A fitted model's guesses (not simulated directly)

tetragonal ordered ZnSn0.5Si0.5P2 (space group I-4), Nd at the Sn position, under the most favorable growth conditions for the defect; ML-r2SCAN with HSE06 band edges (remark: further charges may be stable); formation energy with the Fermi level at midgap 2.32 eV
magnesium metasilicate orthopyroxene, F atom occupying an O lattice site (F(O)), in the growth that favours it most; ML-r2SCAN with HSE06 band edges (remark: further charges may be stable); formation energy with the Fermi level at midgap 0.36 eV
monoclinic GaO6SnTa (space group P2/c), Pd atom occupying a Ga lattice site (Pd(Ga)); an ML model of the study of a defect (r2SCAN, against HSE06's band edges) (remark: further charges may be stable); ΔEf of the defect at midgap under optimal growth conditions for its formation 0.76 eV
cubic lithium astatide (space group Fm-3m), Nd atom occupying a Li lattice site (Nd(Li)), in the growth that favours it most; ML-r2SCAN with HSE06 band edges (remark: further charges may be stable); formation energy with the Fermi level at midgap 0.08 eV
hexagonal boron nitride (space group P6_3mc), N-on-B antisite defect (N(B)), in the growth that favours it most; ML-r2SCAN with HSE06 band edges (remark: further charges may be stable); formation energy with the Fermi level at midgap 8.26 eV
hexagonal Al3C3Y (space group P6_3/mmc), Co atom occupying an Y lattice site (Co(Y)), in the growth that favours it most; ML-r2SCAN with HSE06 band edges (remark: further charges may be stable); formation energy with the Fermi level at midgap 3.36 eV
orthorhombic O7STe2 (space group Pmn2_1), H interstitial defect (H(i)), in the growth that favours it most; ML-r2SCAN+rVV10 with HSE06 band edges (remark: further charges may be stable); formation energy with the Fermi level at midgap 0.68 eV
tetragonal carbon dioxide (space group P4_2/mnm), N atom occupying an O lattice site (N(O)); an ML model of the study of a defect (r2SCAN+rVV10, against HSE06's band edges) (remark: further charges may be stable); ΔEf of the defect at midgap under optimal growth conditions for its formation 3.86 eV
trigonal P3S6Tm4Y3 (space group P31m), C atom occupying a S lattice site (C(S)); an ML model of the study of a defect (r2SCAN+rVV10, against HSE06's band edges) (remark: further charges may be stable); ΔEf of the defect at midgap under optimal growth conditions for its formation 2.91 eV
orthorhombic HNSi (space group Pca2_1), S atom occupying a H lattice site (S(H)); an ML model of the study of a defect (r2SCAN, against HSE06's band edges) (remark: further charges may be stable); ΔEf of the defect at midgap under optimal growth conditions for its formation 2.56 eV
rhombohedral HgIn4P4Te (space group R3m), Te-on-P antisite defect (Te(P)), in the growth that favours it most; ML-r2SCAN+rVV10 with HSE06 band edges (remark: further charges may be stable); formation energy with the Fermi level at midgap 0.32 eV
Y3Lu2Al3Bi2N10 (space group Pmm2), interstitial H; an ML model of the study of a defect (r2SCAN, against HSE06's band edges) (remark: further charges may be stable); ΔEf of the defect at midgap under optimal growth conditions for its formation 0.34 eV